At the ML-r2SCAN+rVV10 level, amorphous IGTO (In:Sn:Ga = 57:25:18) (remark: a learned potential made the glass) shows a formation energy E_f of -1.81 eV per atom.
At the ML-DFT (r2SCAN) level, amorphous iron-germanium-boron (72 at.% Fe, 11 at.% Ge and 17 at.% B) (remark: a learned potential made the glass) shows a formation energy E_f of 0.03 eV per atom.
According to ML-r2SCAN+rVV10, amorphous Hf-Al-Ti-Sr-O (cation ratio Hf:Al:Ti:Sr = 35:31:24:10) (remark: a learned potential made the glass) has a formation energy E_f of -3.47 eV per atom.
At the ML-r2SCAN+rVV10 level, amorphous Si-Al-Sr-Y-O (cation ratio Si:Al:Sr:Y = 28:25:25:22) (remark: a learned potential made the glass) shows a formation energy E_f of -3.36 eV per atom.
At the ML-r2SCAN+rVV10 level, amorphous Sn39Zn28Ge28In5 oxide (remark: a learned potential made the glass) shows a formation energy E_f of -1.70 eV per atom.
At the ML-r2SCAN+rVV10 level, amorphous In83Co10Zr7 oxide (remark: a learned potential made the glass) shows a formation energy E_f of -1.94 eV per atom.
At the ML-r2SCAN+rVV10 level, amorphous Al₂₀.₂Hf₁₂.₁P₈.₁O₂₉.₈N₂₉.₈ (remark: a learned potential made the glass) shows a formation energy E_f of -2.27 eV per atom.
At the ML-r2SCAN+rVV10 level, amorphous sodium-gallium-selenium (39 at.% Na, 24 at.% Ga and 37 at.% Se) (remark: a learned potential made the glass) shows a formation energy E_f of -0.79 eV per atom.
According to ML-r2SCAN+rVV10, amorphous (Si₀.₈₁Zr₀.₁₄Ge₀.₀₅)O₂ (remark: a learned potential made the glass) has a formation energy E_f of -2.99 eV per atom.
At the ML-r2SCAN+rVV10 level, amorphous germanium-silicon-tellurium (10 at.% Ge, 12 at.% Si and 78 at.% Te) (remark: a learned potential made the glass) shows a formation energy E_f of 0.07 eV per atom.
At the ML-r2SCAN+rVV10 level, amorphous Zn/Si-doped In₂O₃ (17 cation % Zn and 6 cation % Si) (remark: a learned potential made the glass) shows a formation energy E_f of -1.83 eV per atom.
At the ML-r2SCAN+rVV10 level, amorphous B/Ga-doped ZnO (12 cation % B and 7 cation % Ga) (remark: a learned potential made the glass) shows a formation energy E_f of -1.72 eV per atom.
At the ML-r2SCAN+rVV10 level, amorphous Si₂₅Al₁₆O₂₉.₅N₂₉.₅ (remark: a learned potential made the glass) shows a formation energy E_f of -2.04 eV per atom.
According to ML-r2SCAN+rVV10, amorphous Zr-Ti-La-O (cation ratio Zr:Ti:La = 48:33:19) (remark: a learned potential made the glass) has a formation energy E_f of -3.60 eV per atom.
At the ML-r2SCAN+rVV10 level, amorphous Bi80Zr20 oxide (remark: a learned potential made the glass) shows a formation energy E_f of -1.83 eV per atom.
At the ML-r2SCAN+rVV10 level, amorphous bismuth-germanium-selenium-sulfur (9 at.% Bi, 8 at.% Ge, 66 at.% Se and 17 at.% S) (remark: a learned potential made the glass) shows a formation energy E_f of -0.03 eV per atom.
At the ML-r2SCAN+rVV10 level, amorphous Al-Mg-Si-O (cation ratio Al:Mg:Si = 64:32:4) (remark: a learned potential made the glass) shows a formation energy E_f of -3.14 eV per atom.
According to ML-DFT (r2SCAN), amorphous cobalt-iron-nickel-phosphorus (43 at.% Co, 34 at.% Fe, 10 at.% Ni and 13 at.% P) (remark: a learned potential made the glass) has a formation energy E_f of -0.06 eV per atom.
At the ML-r2SCAN+rVV10 level, amorphous Sb28Ge12Se60 (remark: a learned potential made the glass) shows a formation energy E_f of -0.18 eV per atom.
According to ML-r2SCAN+rVV10, amorphous Si63Ca37 oxynitride with 66% N (remark: a learned potential made the glass) has a formation energy E_f of -1.90 eV per atom.
At the ML-r2SCAN+rVV10 level, amorphous Si-Mg-Zr-O (cation ratio Si:Mg:Zr = 46:42:12) (remark: a learned potential made the glass) shows a formation energy E_f of -3.07 eV per atom.
According to ML-r2SCAN+rVV10, amorphous Si44La44Y12 oxide (remark: a learned potential made the glass) has a formation energy E_f of -3.49 eV per atom.
At the ML-r2SCAN+rVV10 level, amorphous Nb64Al36 oxide (remark: a learned potential made the glass) shows a formation energy E_f of -2.95 eV per atom.
At the ML-r2SCAN+rVV10 level, amorphous Hf-Ba-B-O (cation ratio Hf:Ba:B = 53:33:14) (remark: a learned potential made the glass) shows a formation energy E_f of -3.47 eV per atom.
At the ML-r2SCAN+rVV10 level, amorphous Y-Ba-Ge-O (cation ratio Y:Ba:Ge = 71:16:13) (remark: a learned potential made the glass) shows a formation energy E_f of -3.45 eV per atom.
At the ML-DFT (r2SCAN) level, amorphous Fe65Si15B13W7 (remark: a learned potential made the glass) shows a formation energy E_f of 0.00 eV per atom.
At the ML-r2SCAN+rVV10 level, amorphous In47Sb26Ga20Al7 oxide (remark: a learned potential made the glass) shows a formation energy E_f of -1.88 eV per atom.
At the ML-r2SCAN+rVV10 level, amorphous gallium-indium-tellurium-selenium (23 at.% Ga, 7 at.% In, 31 at.% Te and 39 at.% Se) (remark: a learned potential made the glass) shows a formation energy E_f of -0.35 eV per atom.
According to ML-DFT (r2SCAN), amorphous cobalt-iron-hafnium-aluminum (85 at.% Co, 9 at.% Fe, 3 at.% Hf and 3 at.% Al) (remark: a learned potential made the glass) has a formation energy E_f of 0.04 eV per atom.
According to ML-DFT (r2SCAN), amorphous Fe62B21P12Ga5 (remark: a learned potential made the glass) has a formation energy E_f of -0.06 eV per atom.
According to ML-r2SCAN+rVV10, amorphous Si-Al-Ta-O (cation ratio Si:Al:Ta = 49:41:10) (remark: a learned potential made the glass) has a formation energy E_f of -3.03 eV per atom.
At the ML-r2SCAN+rVV10 level, amorphous germanium-antimony-tellurium (30 at.% Ge, 19 at.% Sb and 51 at.% Te) (remark: a learned potential made the glass) shows a formation energy E_f of 0.05 eV per atom.